ML-HSE06 predicts that Mg2NiB6 (Pbam) has a predicted energy band gap of 0.0 eV.
ML-LDA predicts that Zn6Y5N9 (R-3m) has a shear modulus of 91 GPa.
ML-r2SCAN+rVV10 with HSE06 band edges predicts that the TaN(10-10) (P-62m)/MoO3(100) interface (remark: this method failed a lab check) has a Schottky barrier Φ_n of 0.2 eV.
ML-r²SCAN predicts that amorphous Fe83Ta2Si7B8 (at.%) (remark: a learned potential made the glass) has a volumetric mass density of 7.6 g cm⁻³.
ML-r2SCAN with HSE06's shift predicts that silicon zirconium oxynitride glass (Zr/(Si+Zr) = 0.14, N/(N+O) = 0.44) (remark: a learned potential made the glass; this method failed a lab check) has a predicted optical band gap (Tauc) of 3.9 eV.
ML-r²SCAN gives Sr7Ca2 (P-62m) a shear modulus of 7 GPa.
ML-r2SCAN+rVV10 with HSE06 band edges predicts that monolayer phosphorene on Ru(0001) (remark: this method failed a lab check) has a Schottky barrier Φ_n of 0.5 eV.
ML-r2SCAN+U and PBEsol+U predicts that Ba3Pb2WO9 (P63/mmc) has a low-frequency dielectric constant of 42.
ML-r²SCAN predicts that PbZr3O7 (P21/m) has a mean linear CTE at 300 K of 6 ppm/°C.
ML-r²SCAN predicts that F in hcp Co at 650 K has a grain boundary segregation free energy of -1.1 eV.
ML-r2SCAN+rVV10 predicts that amorphous Al96Hf4 oxide (remark: a learned potential made the glass) has a Young's modulus of 164 GPa.
ML-r2SCAN+rVV10 gives Sr3Cl2F4 (P4/nmm) a m_e* of 0.6 m_e.